Predictions of a model fitted to DFT for real and hypothetical materials (not first-principles results).

## Bi6SnCa12O21 (space group Cm)
ML-r²SCAN results
shear modulus: 35 GPa

## Ni5OS4 (space group I-4m2)
ML-r²SCAN results
shear modulus: 31 GPa

## Mo3HfGdPr3O14 (space group R-3)
ML-r2SCAN+U results
shear modulus: 81 GPa

## CuY2LiSe4 (space group R3m)
ML-r²SCAN results
shear modulus: 25 GPa